Surrogate-model predictions

{"compound": "TiSi2(001) [Fddd]/Ge(111) stack", "method": "surrogate r²SCAN+rVV10", "remark": "this method failed a lab check: work of separation", "ideal work of separation [J m-2]": 1.91}
{"compound": "ZrSiS(001)/PtS(101) stack", "method": "surrogate r²SCAN+rVV10", "remark": "this method failed a lab check: work of separation", "ideal work of separation [J m-2]": 0.73}
{"compound": "KSmS2(0001)/RbDyO2(0001) stack", "method": "surrogate r²SCAN+rVV10", "ideal work of separation [J m-2]": 0.48}
{"compound": "Pt(110)/PtSi(100) stack", "method": "surrogate r²SCAN+rVV10", "ideal work of separation [J m-2]": 4.4}
{"compound": "V3B4(112)/BeO(10-10) stack", "method": "surrogate r²SCAN+rVV10", "remark": "this method failed a lab check: work of separation", "ideal work of separation [J m-2]": 1.3}
{"compound": "PtSb(10-10)/Co2AlSi2(0001) stack", "method": "surrogate r²SCAN+rVV10", "ideal work of separation [J m-2]": 1.48}
{"compound": "TmAu(100)/Y2C3(110) stack", "method": "surrogate r²SCAN+rVV10", "ideal work of separation [J m-2]": 2.64}
{"compound": "LaSF(001)/Sr3SiO(100) stack", "method": "surrogate r²SCAN+rVV10", "ideal work of separation [J m-2]": 0.77}
{"compound": "V2GaC(0001)/YVO4(110) stack", "method": "surrogate r²SCAN+rVV10", "remark": "this method failed a lab check: work of separation", "ideal work of separation [J m-2]": 2.34}
{"compound": "Zr(0001)/BaNbO3(110) stack", "method": "surrogate r²SCAN+rVV10", "ideal work of separation [J m-2]": 2.62}
{"compound": "P63/mmc PtSn(10-11) on R-3m Bi(01-12)", "method": "surrogate r²SCAN+rVV10", "ideal work of separation [J m-2]": 1.77}
{"compound": "Ir3Ge7(100)/BaAgP(10-10) stack", "method": "surrogate r²SCAN+rVV10", "remark": "this method failed a lab check: work of separation", "ideal work of separation [J m-2]": 1.45}
{"compound": "RuAl(110)/TaN(10−10) (tungsten carbide structure) stack", "method": "surrogate r²SCAN+rVV10", "remark": "this method has passed no lab check, and failed one on pairs that react", "ideal work of separation [J m-2]": 2.86}
{"compound": "Sr(001)/CaMoO4(112) (scheelite type) stack", "method": "surrogate r²SCAN+rVV10", "remark": "this method failed a lab check: a work of adhesion's change between two substrates", "ideal work of separation [J m-2]": 1.05}
{"compound": "Fm-3m LaH2(111) on I41/a HfGeO4(001)", "method": "surrogate r²SCAN+rVV10", "remark": "this method failed a lab check: work of separation", "ideal work of separation [J m-2]": 1.81}
{"compound": "Hf3Ge2(110)/hexagonal La(0001) stack", "method": "surrogate r²SCAN+rVV10", "ideal work of separation [J m-2]": 3.07}